# Properties predicted by machine learning for real and hypothetical materials (not first-principles results)

Crystal & Method & Specific interfacial energy [J m⁻²] \\
\hline
TiIr3/aluminum antimonide (001) interface & ML-r²SCAN & 0.59 \\